Estimates for ideal, clean interfaces

[ML-r2SCAN+rVV10] Fm-3m RbCl(100) on F-43m ScNiSb(110): work of separation = 0.49 J/m²
[ML-r2SCAN+rVV10] orthorhombic SrRuO3(010)/tetragonal FePt(100) junction: work of separation = 3.98 J/m²
[ML-r2SCAN+rVV10] cubic MgO(100)/tetragonal CdSnAs2(110) junction: work of separation = 0.35 J/m²
[ML-r2SCAN+rVV10] cubic V3Si(110)/orthorhombic CaAg(001) junction: work of separation = 2.29 J/m²
[ML-r2SCAN+rVV10] tetragonal Ta5Si3(101)/tetragonal Nb5Si3(110) junction: work of separation = 4.42 J/m²
[ML-r2SCAN+rVV10] I4/mmm SrGa4(103) on Fm-3m AgCl(100) (remark: this method failed a lab check: work of separation): work of separation = 1.03 J/m²
[ML-r2SCAN+rVV10] cubic Li2Se(111)/cubic Na2Se(111) junction: work of separation = 0.35 J/m²
[ML-r2SCAN+rVV10] orthorhombic BaCu2S2(101)/trigonal Pr2O3(01-11) junction: work of separation = 1.24 J/m²
[ML-r2SCAN+rVV10] Pt(001) on HfO2(001) (baddeleyite structure) (remark: this method failed a lab check: a work of adhesion's change between two substrates): work of separation = 1.51 J/m²
[ML-r2SCAN+rVV10] tetragonal BaSe3(100)/cubic GaSb(111)A junction: work of separation = 1.29 J/m²
[ML-r2SCAN+rVV10] orthorhombic SrNbO3(010)/orthorhombic NiSb2(110) junction: work of separation = 1.81 J/m²
[ML-r2SCAN+rVV10] R-3m RbTmO2(10-14) on Pbcm TlF(001): work of separation = 0.59 J/m²
[ML-r2SCAN+rVV10] orthorhombic PdGe(101)/hexagonal MoC(11-20) junction: work of separation = 2.96 J/m²
[ML-r2SCAN+rVV10] orthorhombic K2Se3(100)/monoclinic As2Se3(010) junction: work of separation = 0.29 J/m²
[ML-r2SCAN+rVV10] I4/mmm In(101) on Pa-3 CuS2(110): work of separation = 1.01 J/m²
[ML-r2SCAN+rVV10] trigonal CaO2H2(0001)/SiC(111)B (F-43m) junction: work of separation = 1.13 J/m²
[ML-r2SCAN+rVV10] orthorhombic KCuO2(110)/rhombohedral B6As(01-12) junction: work of separation = 2.2 J/m²
[ML-r2SCAN+rVV10] orthorhombic Sr2SnS4(010)/cubic Rb2Te(110) junction: work of separation = 0.56 J/m²
[ML-r2SCAN+rVV10] cubic PdCu3(111)/orthorhombic BaCO3(100) junction (remark: this method failed a lab check: work of separation): work of separation = 0.73 J/m²
[ML-r2SCAN+rVV10] CuPd(110) bonded to N-terminated Ta2N(11−21) (remark: this method has passed no lab check, and failed one on pairs that react): work of separation = 2.63 J/m²
[ML-r2SCAN+rVV10] trigonal TiSe2(0001)/cubic YSe(100) junction: work of separation = 1.37 J/m²